Machine-learning estimates for materials that may not exist (not simulated directly).

Y₃VBi₃Sb₂ (P4mm, #99) | ML-optB86b-vdW | DOS at the Fermi level: 0.405 per eV per atom
Ba₂Au₃Zn (Imm2, #44) | ML-r²SCAN+rVV10 | DOS at the Fermi level: 0.551 per eV per atom